Properties predicted by machine learning for possibly hypothetical materials.

Calculations on BaSrMgTi2Al3Si2 [P2/m] with ML-r2SCAN yield a modulus of rigidity of 39.9 GPa.
Calculations on CuFe6Hf2IrZn8 [No. 8] with ML-r2SCAN yield a modulus of rigidity of 56 GPa.